Within ML-r²SCAN shifted to the HSE06 gap, RbLiCdO$_{2}$ in No. 119 is found to have a predicted absorption onset energy minus bandgap of 0.056 eV.